Chapter 3 focuses on Ho3V10Cu30W2, with an ML-estimated elastic constant c44 of 60 GPa.
Chapter 3 focuses on H₄O₃Pb, with an ML-estimated elastic constant c44 of 13.8 GPa.